Output of a DFT surrogate for materials that may not exist.

ML-r²SCAN with HSE06 band edges run on AuSb2 on GaN(0001) (remark: this method failed a lab check) finished: Φ_Bn = 0.71 eV
ML-r²SCAN with HSE06 band edges run on ScSe on SiGe(110) (remark: this method failed a lab check) finished: Φ_Bn = 0.84 eV
ML-r²SCAN with HSE06 band edges run on ZnO(0001)/Nb3In interface (remark: this method failed a lab check) finished: Φ_Bn = -0.55 eV
ML-r²SCAN with HSE06 band edges run on ScZn12 on CdS(000-1) (remark: this method failed a lab check) finished: Φ_Bn = 0.17 eV